* Al7Au15Ge3LiS6 (P3m1): ML-DFT-r2SCAN unscreened plasma frequency 3.42 eV
* interface of Hg0.3125Zn0.625Cd0.0625S0.625Se0.375 with Zn0.4375Cd0.5625S0.6875Se0.3125 grown on GaAs(001): ML-HSE06 + SOC (remark: this method failed a lab check) valence band discontinuity ΔE_v (positive if higher in Hg0.3125Zn0.625Cd0.0625S0.625Se0.375) 0.22 eV
* hexagonal tungsten diselenide (0001)/wolframite-type zinc tungstate (010): ML-r²SCAN+rVV10 with HSE06 band edges valence band discontinuity ΔE_v (positive if higher in WSe2) 2.80 eV
* tantalum nitride/zinc telluride (001) interface: ML-DFT-r2SCAN energy per unit interface area -0.47 J/m2
* elemental iron (I-43m), dilute limit of Mn doping: ML-DFT-r2SCAN heat of solution with respect to the pure elemental solute 0.24 eV
* CZSiS (R3), zinc monovacancy, at the chemical potential limit most favorable to the defect: ML-r²SCAN+rVV10 with HSE06 band edges (remark: further charges may be stable) defect formation energy at mid-gap -0.05 eV
* La6Ni6P16Te (P-42m): ML-DFT-r2SCAN modulus of rigidity 58 GPa
* CsRh48Te8 (P-42m): ML-r²SCAN+rVV10 estimated electronic band gap 0.00 eV
* tetragonal strontium peroxide (001) on C15 PrPt2(111), coincidence cell 4: ML-r²SCAN+rVV10 (remark: this method failed a lab check) ideal work of separation 5.15 J/m2
* trigonal magnesium chloride (0001)/trigonal actinium oxide (0001): ML-r²SCAN+rVV10 with HSE06 band edges valence band discontinuity ΔE_v (positive if higher in MgCl2) -3.30 eV
* I41/amd YSi2(001) on Fd-3m SrPd2(111): ML-r²SCAN+rVV10 (remark: this method failed a lab check) ideal work of separation 2.49 J/m2
* TmV2 (P6/mmm): ML-DFT-r2SCAN electrical resistivity at 300 K 89 uOhm cm
* interface between Mg3Re and amorphous hafnium oxide: ML-DFT-r2SCAN (remark: a learned potential made the glass) W_sep (unrelaxed) 1.97 J/m2
* Hf2B3C2 (Cmmm), (101) surface: ML-DFT-r2SCAN vacuum work function 3.43 eV
* AgPbSc6 (20-21) (P-6m2): ML-DFT-r2SCAN γ_surf 1.16 J/m2
* As2MnHfO6 (Pc), (010) surface: ML-r²SCAN+U γ_surf 0.52 J/m2
* Pnma Nb2C(100) on I-42d ZnGeAs2(101): ML-r²SCAN+rVV10 with HSE06 band edges (remark: this method failed a lab check) electron injection barrier 0.67 eV
* interface of In0.5625Al0.25Ga0.1875As0.25P0.75 with In0.875Ga0.125P grown on InP(110): ML-HSE06 + SOC (remark: this method failed a lab check) valence band discontinuity ΔE_v (positive if higher in In0.5625Al0.25Ga0.1875As0.25P0.75) 0.06 eV
* BiGaSe14 (210) (F-43m): ML-DFT-r2SCAN γ_surf 0.13 J/m2
* O4RuSr (P21/c): ML-r²SCAN and HSE06 static dielectric constant κ 11.8
* non-crystalline (Ta0.52P0.48)2O5: ML-DFT-r2SCAN (remark: a learned potential made the glass) static dielectric constant ε_0 11.2
* Mg2O6PY (010) (Cmcm), from the bulk band edges: ML-DFT-HSE06 valence band maximum below the vacuum level 8.09 eV
* interface of Zn0.625Mg0.375S0.375Se0.625 with In0.625Ga0.375P grown on Ge(110): ML-HSE06 + SOC (remark: this method failed a lab check) conduction band discontinuity ΔE_c (positive if higher in In0.625Ga0.375P) -0.16 eV
* MgFeGaO4 (P4122), (111) surface: ML-r²SCAN+U valence band maximum below the vacuum level 5.51 eV
* amorphous Si78Sc14Al8 oxynitride with 23% N: ML-DFT-r2SCAN (remark: a learned potential made the glass) form. energy -2.53 eV atom⁻¹
* dilithium telluride (P21/m): ML-DFT-HSE06 ion-clamped dielectric constant 4.88
* Cl11FrHg5 (131) (C2/m), from the bulk band edges: ML-r²SCAN+rVV10 valence band maximum below the vacuum level 7.34 eV
* RhIr7 (I4/mmm): ML-DFT-PBEsol electrical resistivity at 300 K 6.2 uOhm cm
* In2NiS (P4/mmm): ML-r²SCAN+rVV10 bulk elastic modulus 71 GPa
* F6PtSr (R-3), strontium monovacancy, at the chemical potential limit most favorable to the defect: ML-r²SCAN with HSE06 band edges (remark: further charges may be stable) defect formation energy at mid-gap 0.60 eV
* orthorhombic copper germanide (100)/cubic barium magnesium tungstate (110) Schottky contact, coincidence cell 3: ML-r²SCAN+rVV10 with HSE06 band edges (remark: this method failed a lab check) electron injection barrier 0.69 eV
* Ta2Ni3Ga (P63/mmc), (10-11) surface: ML-DFT-r2SCAN vacuum work function 4.16 eV